# Predictions of a model fitted to DFT for known or invented materials (not calculations)

We ran ML-DFT-r2SCAN on tetragonal ThRu2B2C (I4/mmm, tetragonal) and found that its plasmonic figure of merit −ε′/ε″ at 633 nm is 0.03.
When tetragonal Sr2PtSiO6 (I4/m, tetragonal) is calculated with ML-r²SCAN shifted to the HSE06 gap, the predicted excess of the optical onset over the energy gap is 0.439 eV.
When Fe2RuGaN (P4/mmm) is calculated with ML-DFT-r2SCAN, the C13 is 122 GPa.
When tetragonal AgGaGeSe4 (I-4, tetragonal) is calculated with ML-r²SCAN+rVV10, the predicted volumetric deformation potential of the energy gap is -1.30 eV.
We ran ML-DFT-r2SCAN on cubic Ca2GdTaO6 (Fm-3m, cubic) and found that its splitting between the lowest CB and the next like-spin CB is 0.10 eV.
We ran ML-r²SCAN with spin–orbit coupling on mimetite (Pb5(AsO4)3Cl) and found that its linear-in-k valence-band spin-splitting parameter is 0.0000 eV Å.
When orthorhombic Sc2Ir3PdSb4 (Cmc21, orthorhombic) is calculated with ML-DFT-r2SCAN, the unscreened free-carrier plasma energy ħω_p is 2.94 eV.
When trigonal K3H2F (P-3m1, trigonal) is calculated with ML-DFT-r2SCAN, the bandgap (r2SCAN, SOC not included) is 4.07 eV.
When monoclinic Tl2TiCl4F2 (C2/m, monoclinic) (evaluated at temperature T = 300 K) is calculated with ML-DFT-r2SCAN, the median mean free path of heat carriers is 2.29 nm.
When hexagonal Mn3ScO (P-6, hexagonal) is calculated with ML-DFT-r2SCAN, the CIELAB lightness L* is 72.9.
When triclinic EuCoO3 (P-1, triclinic) is calculated with ML-DFT-r2SCAN, the predicted volumetric deformation potential of the energy gap is 0.44 eV.
When orthorhombic Ti8MnFe6Cu (Pmmm, orthorhombic) is calculated with ML-DFT-r2SCAN, the density of states at the Fermi level is 0.519 per eV per atom.